At the ML-r²SCAN+rVV10 level, Hf0.34Si0.28Sb0.25Te0.13 glass (remark: a learned potential made the glass) shows an elastic modulus of 67 GPa.

At the ML-r²SCAN+rVV10 level, amorphous Si51B29Cu20 oxide (remark: a learned potential made the glass) shows an elastic modulus of 49 GPa.

At the ML-r²SCAN+rVV10 level, SnInZnOx glass (Sn:In:Zn = 36:36:28) (remark: a learned potential made the glass) shows an elastic modulus of 112 GPa.

At the ML-r²SCAN+rVV10 level, amorphous Ge25Se56S19 (remark: a learned potential made the glass) shows an elastic modulus of 13 GPa.